ML-DFT (r2SCAN) gives orthorhombic Y6Rh2Al in No. 71 an estimated E_gap of 0.00 eV.